A fitted model's guesses for known or invented materials (not calculations).

zinc thiogallate (100)/potassium fluoride (100) interface, fit 2 by ML-r²SCAN+rVV10 (remark: this method failed a lab check) => ideal work of separation 0.12 J/m²
a-SiO2/Sr3Mg interface by ML-r2SCAN (remark: a learned potential made the glass) => work of separation with slabs frozen at the interface geometry 2.97 J/m²
Zn2SnGeO4 in #31 by ML-r2SCAN => static dielectric constant ε0 11.8
Mg3ZnO4 in #49, O-on-Zn antisite by ML-r²SCAN with HSE06 band edges (remark: further charges may be stable) => E(-/0) - E_VBM 2.22 eV